{"formula": "rhombohedral molybdenum ditelluride", "sg": "R3m, rhombohedral", "case": "niobium atom occupying a molybdenum lattice site (Nb_{Mo})", "xc": "ML-r2SCAN+rVV10 with HSE06 band edges", "remark": "further charges may be stable", "transition level above valence band (0/-1) [eV]": 0.1}